Surrogate-model predictions for real and hypothetical materials (not simulated directly)

Within ML-r2SCAN+U and PBEsol+U, VO2 [P4/ncc] is found to have a static k value of 15.7. Within ML-r2SCAN, WN2 [I-4m2] is found to have a static k value of 17.7. Fe2VS4 [Cm] was studied in ML-r2SCANh, where its static k value equals 21.8. Within ML-r2SCAN, Na2SrTa2CdSiO10 [I-4] is found to have a static k value of 33.2.